{"compound": "CsCl3", "space_group": "Pnma", "method": "ML-HSE06 hybrid DFT", "Δn": 0.399}
{"compound": "Mo3(PO4)4", "space_group": "P21/c", "method": "ML-r2SCAN+U and HSE06", "Δn": 0.098}
{"compound": "AgCu3I4", "space_group": "I-42m", "method": "ML-r2SCAN meta-GGA", "Δn": 0.006}
{"compound": "Bi2CoCrO6", "space_group": "R-3, no. 148", "method": "ML-r2SCAN+U and HSE06", "Δn": 0.052}
{"compound": "GeB9N", "space_group": "R-3m, no. 166", "method": "ML-HSE06 hybrid DFT", "Δn": 0.107}
{"compound": "MgNb3Fe2O13", "space_group": "P21, no. 4", "method": "ML-r2SCAN+U and HSE06", "Δn": 0.343}
{"compound": "PdN2F4", "space_group": "P-1, no. 2", "method": "ML-r2SCAN+U+rVV10 and HSE06", "Δn": 0.283}
{"compound": "MnBe7Zn8S16", "space_group": "P63mc, no. 186", "method": "ML-HSE06 hybrid DFT", "Δn": 0.016}
{"compound": "Cu11P6O26", "space_group": "P-1, no. 2", "method": "ML-HSE06 hybrid DFT", "Δn": 0.102}
{"compound": "TaSb4O8F", "space_group": "P4mm, no. 99", "method": "ML-HSE06, of the electrons alone, at long wavelengths", "Δn": 0.123}
{"compound": "SnTiO4", "space_group": "P2/c, no. 13", "method": "ML-HSE06 hybrid DFT", "Δn": 0.135}
{"compound": "CuFeSeS", "space_group": "Cc, no. 9", "method": "ML-HSE06 hybrid DFT", "Δn": 0.139}
{"compound": "HfTiGa2O6", "space_group": "P3", "method": "ML-r2SCAN, of the electrons alone, at long wavelengths", "Δn": 0.124}
{"compound": "BaYO(BO3)", "space_group": "P-6m2, no. 187", "method": "ML-HSE06 hybrid DFT", "Δn": 0.037}
{"compound": "RaO2", "space_group": "I4/mmm, no. 139", "method": "ML-PBE0, of the electrons alone, at long wavelengths", "Δn": 0.068}
{"compound": "MgPu(BO3)2", "space_group": "R-3, no. 148", "method": "ML-HSE06 hybrid DFT", "Δn": 0.139}
{"compound": "NaLa4CoO8", "space_group": "Cmmm, no. 65", "method": "ML-r2SCAN+U and HSE06", "Δn": 0.072}
{"compound": "HfCO4", "space_group": "I41md, no. 109", "method": "ML-PBE0, of the electrons alone, at long wavelengths", "Δn": 0.116}
{"compound": "scheelite-type cerium(IV) germanate", "method": "ML-HSE06 hybrid DFT", "Δn": 0.041}
{"compound": "Al3Si2Sb9Se21", "space_group": "P21", "method": "ML-r2SCAN and r2SCAN+rVV10", "Δn": 0.439}
{"compound": "Bi2OTeS", "space_group": "C2/m, no. 12", "method": "ML-HSE06+D3, of the electrons alone, at long wavelengths", "Δn": 0.705}
{"compound": "Mg4Ti3O10", "space_group": "Pbca, no. 61", "method": "ML-HSE06 hybrid DFT", "Δn": 0.060}
{"compound": "Ho3O2F5", "space_group": "C2/c, no. 15", "method": "ML-HSE06 hybrid DFT", "Δn": 0.042}
{"compound": "CaCuP2O7", "space_group": "P21/c, no. 14", "method": "ML-r2SCAN and HSE06", "Δn": 0.054}
{"compound": "RbNdP4O12 (rubidium neodymium tetraphosphate)", "space_group": "P21/c, no. 14", "method": "ML-HSE06 hybrid DFT", "Δn": 0.018}
{"compound": "SrCuTa2O7", "space_group": "P21/c", "method": "ML-HSE06 hybrid DFT", "Δn": 0.100}
{"compound": "Ac2SiO5", "space_group": "P21/c, no. 14", "method": "ML-r2SCAN and r2SCAN+rVV10", "Δn": 0.032}
{"compound": "Cu2Al2O5", "space_group": "Pna21", "method": "ML-HSE06 hybrid DFT", "Δn": 0.097}
{"compound": "Te3SO8", "space_group": "P-1", "method": "ML-r2SCAN and r2SCAN+rVV10", "Δn": 0.210}
{"compound": "RbBiO3", "space_group": "Pnma, no. 62", "method": "ML-r2SCAN, of the electrons alone, at long wavelengths", "Δn": 0.238}
{"compound": "ordered Sn0.5Ge0.5F3", "space_group": "C2/c, no. 15", "method": "ML-HSE06 hybrid DFT", "Δn": 0.037}
{"compound": "LaBa2NbN4", "space_group": "Pmn21, no. 31", "method": "ML-HSE06 hybrid DFT", "Δn": 0.083}